According to ML-r2SCAN, a film of Al3Pd on a-ZrO2 (remark: a learned potential made the glass) has a rigid work of separation of 2.01 J m⁻².
At the ML-r2SCAN level, a film of largely disordered Ti3W on a-ZrO2 (remark: a learned potential made the glass) shows a rigid work of separation of 4.64 J m⁻².
At the ML-r2SCAN level, a film of crystalline Mo3NbN4 on a-ZrO2, with 7 interfacial O atoms per nm² (remark: a learned potential made the glass) shows a rigid work of separation of 3.77 J m⁻².
At the ML-r2SCAN level, a film of BiTi on a-HfSiO4 (remark: a learned potential made the glass) shows a rigid work of separation of 0.38 J m⁻².
At the ML-r2SCAN level, a film of crystalline Rh3Ti on a-Al2O3 (remark: a learned potential made the glass) shows a rigid work of separation of 2.30 J m⁻².
According to ML-r2SCAN, a film of AgTi on a-SiO2 (remark: a learned potential made the glass) has a rigid work of separation of 0.68 J m⁻².
At the ML-r2SCAN level, a film of crystalline V3ZrN4 on a-HfSiO4 (remark: a learned potential made the glass) shows a rigid work of separation of 1.16 J m⁻².
According to ML-r2SCAN, a film of Re3La on a-Al2O3, with 4.5 interfacial O atoms per nm² (remark: a learned potential made the glass) has a rigid work of separation of 2.41 J m⁻².
At the ML-r2SCAN level, a film of largely disordered MgRu on a-ZrO2, with 7 interfacial O atoms per nm² (remark: a learned potential made the glass) shows a rigid work of separation of 4.25 J m⁻².
According to ML-r2SCAN, a film of CoBi on a-HfO2 (remark: a learned potential made the glass) has a rigid work of separation of 0.12 J m⁻².
According to ML-r2SCAN, a film of AuZn on a-ZrO2 (remark: a learned potential made the glass) has a rigid work of separation of 1.02 J m⁻².
According to ML-r2SCAN, a film of Os3Ti on a-HfO2, with 7 interfacial O atoms per nm² (remark: a learned potential made the glass) has a rigid work of separation of 3.23 J m⁻².